Estimates for ideal, clean interfaces

P-3m1 silicon ditelluride (0001) on top of R-3m PtCoO2(01-12)
functional: ML-estimated r2SCAN+rVV10
work of separation: 0.97 J/m²